{"formula": "orthorhombic Sn₂S₃", "sg": "Pnma", "case": "H interstitial", "xc": "an ML model of the study of a defect (r²SCAN+rVV10, against HSE06's band edges)", "remark": "further charges may be stable", "defect's formation energy in mid-gap, under the growth that favours it [eV]": 1.06}
{"formula": "monoclinic Zn₂MgTe₃", "sg": "Cc", "case": "Te-on-Zn antisite defect, in the growth limit that most favours this defect", "xc": "ML-r²SCAN with HSE06 band edges", "remark": "further charges may be stable", "formation energy with Fermi level in mid gap [eV]": 1.90}